Estimates for ideal, clean interfaces

compound, theory, separation work [J m-2]
RhSi (110)/Pd3S (110) stack, estimated r²SCAN+rVV10, 3.34